Machine-learning estimates, not calculations

| crystal | theory | work of separation [J/m²] |
|---|---|---|
| rock-salt protactinium nitride (100) on cubic niobium-tin(100) | surrogate r2SCAN+rVV10 | 2.6 |
| orthorhombic dimolybdenum carbide (010) on bcc tantalum(111) | surrogate r2SCAN+rVV10 | 5.49 |
| cubic trivanadium silicide (110) on orthorhombic Ti3B4(001) | surrogate r2SCAN+rVV10 | 4.54 |
| Fd-3m LaRh2(100) on I4/mcm Ir3Si(110) | surrogate r2SCAN+rVV10 | 4.94 |